Formula, Symmetry, Method, Direct absorption at 589 nm [per μm]
rhombohedral Be2F8Na2Yb, #166, ML-r2SCAN shifted to the HSE06 gap, 0.0
orthorhombic F3Ni2O, #62, ML-r2SCAN+U shifted to the HSE06 gap, 0.0
orthorhombic AlC2GaN2Si2, #31, ML-r2SCAN shifted to the HSE06 gap, 0.0
triclinic In2Mn2O8Si, #2, ML-r2SCAN+U shifted to the HSE06 gap, 0.0
cubic CoF6MgTl2, #225, ML-r2SCAN+U shifted to the HSE06 gap, 0.0
hexagonal NaO4RbS, #173, ML-r2SCAN shifted to the HSE06 gap, 0.0
triclinic H5Mo3Na7O30Se7Y6, #2, ML-r2SCAN shifted to the HSE06 gap, 0.0
trigonal O8P2Rb2U, #147, ML-r2SCAN+U shifted to the HSE06 gap, 0.0
tetragonal Cl4I5Na2Rb3Tc, #121, ML-r2SCAN+rVV10 shifted to the HSE06 gap, 0.1
orthorhombic MgNiO4Zr, #51, ML-r2SCAN+U shifted to the HSE06 gap, 0.0
orthorhombic ClF3Mn2, #62, ML-r2SCAN+U shifted to the HSE06 gap, 0.0
AsRb2GeF7, P4/mbm, ML-r2SCAN shifted to the HSE06 gap, 0.0
trigonal As2O8Rb2Zr, #147, ML-r2SCAN shifted to the HSE06 gap, 0.0
monoclinic C16H8Br2Hg2, #9, ML-r2SCAN+rVV10 shifted to the HSE06 gap, 0.0
monoclinic Ag6FeInO4S6, #8, ML-r2SCAN shifted to the HSE06 gap, 14.8
SnSe, R3, ML-r2SCAN+rVV10 shifted to the HSE06 gap, 24.5